Machine-learning estimates, not calculations

Zr2Si(101)/Sn(101) interface
functional: ML-r2SCAN+rVV10
work of separation: 2.7 J/m²